A fitted model's guesses for real and hypothetical materials.

1. tetragonal ZrRu<sub>2</sub>Zn (P4/mmm): ML-DFT (r2SCAN) reflectance at 633 nm 41.7 %
2. tetragonal Ta<sub>2</sub>MnRh (P4/mmm): ML-DFT (r2SCAN) reflectance at 633 nm 56.1 %